| Crystal | Space group | System | Method | Result |
|---|---|---|---|---|
| Ni7 Zr2 | P-31m | (0001) surface | ML-RPBE | Ead of O using RPBE -0.7 eV |
| Ga3 Ge1 Sr1 | I4mm | (001) surface | ML-RPBE | ΔE_OOH* (RPBE) 2.3 eV |
| Co4 Sr7 | C2/m | (001) surface | ML-RPBE | Ead of O using RPBE -2.0 eV |
| Ge1 Ta1 Tm1 | P4/nmm | (103) surface | ML-r2SCAN | adsorption energy E_ads of H at the r2SCAN level -1.3 eV |
| Al3 Ir2 | P-3m1 | (01-11) surface | ML-RPBE | Ead of H using RPBE -0.3 eV |
| LiBr·H2O | Cmcm | (001) surface | an ML model of the study of adsorption in HSE06 (starting from r2SCAN's structures) | Ead of H using HSE06 1.7 eV |
| Co2 Ga5 Hf2 Sc2 | P2/m | (101) surface | ML-BEEF-vdW, on RPBE's structures | E_ads of CO (BEEF-vdW) -2.0 eV |
| La2 O7 Pb4 | P-1 | (010) surface | an ML model of the study of adsorption in HSE06 (starting from r2SCAN+rVV10's structures) | Ead of O using HSE06 2.9 eV |
| Ag2 Se1 | Cmcm | (010) surface | an ML model of the study of adsorption in HSE06+D4 (starting from r2SCAN's structures) | E_ads of CO (HSE06+D4) -0.2 eV |
| BeGeAs2 | I-42d | (101) surface | an ML model of the study of adsorption in HSE06 (starting from r2SCAN's structures) | Ead of O using HSE06 -0.4 eV |
| Y2TiAlN | P4/mmm | (110) surface | an ML model of the study of adsorption in HSE06 (starting from r2SCAN's structures) | Ead of N using HSE06 -2.4 eV |
| La2 O5 Zr1 | Pmmn | (010) surface | an ML model of the study of adsorption in HSE06+D4 (starting from r2SCAN's structures) | E_ads of OH (HSE06+D4) 1.3 eV |
| Hf1 Mn3 N2 | Cmcm | (100) surface | ML-r2SCAN | adsorption energy E_ads of H at the r2SCAN level -0.6 eV |
| Ga3 Ir2 La1 | Cmcm | (100) surface | ML-RPBE | Ead of O using RPBE -1.2 eV |
| CuCoO2 | R-3m | (01-12) surface | ML-RPBE | Ead of C using RPBE 4.2 eV |
| Cu11 Ga9 Ni1 Sr3 Zn3 | I4/m | (121) surface | ML-BEEF-vdW, on RPBE's structures | E_ads of OH (BEEF-vdW) -0.9 eV |
| Ir1 O6 Sr1 Y1 | P-31c | (10-10) surface | ML-BEEF-vdW, on RPBE's structures | BEEF-vdW oxygen adsorption energy E_ads 2.3 eV |
| Hf2 N2 Sc3 | P-6m2 | (0001) surface | an ML model of the study of adsorption in HSE06+D4 (starting from r2SCAN's structures) | E_ads of CO (HSE06+D4) -3.6 eV |
| Au3 C3 La1 | P21/m | (102) surface | an ML model of the study of adsorption in HSE06+D4 (starting from r2SCAN+rVV10's structures) | HSE06+D4 adsorption energy of hydrogen -0.4 eV |
| Pd5 Tl1 Y1 | Cmmm | (221) surface | an ML model of the study of adsorption in HSE06+D4 (starting from r2SCAN's structures) | HSE06+D4 adsorption energy of hydrogen -0.9 eV |
| Cr1 Ga1 Mo2 | Ama2 | (011) surface | an ML model of the study of adsorption in HSE06 (starting from r2SCAN+rVV10's structures) | Ead of H using HSE06 -1.1 eV |
| Ag5 Bi1 Sc6 | Immm | (015) surface | ML-r2SCAN | adsorption energy of CO calculated with the r²SCAN functional -2.4 eV |
| Mg5 O5 Ru1 | I4mm | (110) surface | ML-BEEF-vdW, on RPBE's structures | BEEF-vdW nitrogen adsorption energy E_ads -0.1 eV |
| Mn1 P1 Rh1 | P-62m | (11-21) surface | ML-BEEF-vdW, on RPBE's structures | BEEF-vdW hydrogen adsorption energy E_ads -0.5 eV |